Machine-learning estimates, not calculations

antiferrodistortive strontium titanate, N_O–Y_Ti by ML-hybrid DFT (HSE06) (remark: shallow levels aren't counted) → (2+/+) level relative to the valence band maximum 1.49 eV